{"compound": "orthorhombic Sc2YZnO5 (scandium yttrium zinc oxide)", "space_group": "Cmc2_1", "method": "ML-r2SCAN meta-GGA", "estimated band gap [eV]": 0.00}
{"compound": "orthorhombic Mn-Ru compound Mn3Ru13", "space_group": "Amm2", "method": "ML-r2SCAN meta-GGA", "estimated band gap [eV]": 0.00}